These calculated values have been blurred a little, so none is exact

approximate HSE06 gives Mg on Hf's site next to Ti on Hf's site in m-HfO2 (remark: Mg_Hf–Ti_Hf(-4) may not be converged) a location of ε(-3/-4) above the valence band edge of 5.31 eV.
approximate HSE06 gives the C_Ga substitutional defect and one H atom in an interstitial position on neighbouring sites in wurtzite GaN a +2/0 ionization level above the VBM of 1.85 eV.
approximate HSE06 gives Ca on Ga's site next to Hf on Ga's site in β-Ga2O3 a E(+1/0) − E_VBM of 0.05 eV.